Properties predicted by machine learning for possibly hypothetical materials.

formula; theory; remark; predicted Tauc gap [eV]
amorphous Se76Lu24 oxynitride with 6% N; ML-r2SCAN with HSE06's shift; "a learned potential made the glass; this method failed a lab check"; 4.36
amorphous Te0.55Al0.45O1.775; ML-r2SCAN with HSE06's shift; "a learned potential made the glass; this method failed a lab check"; 3.87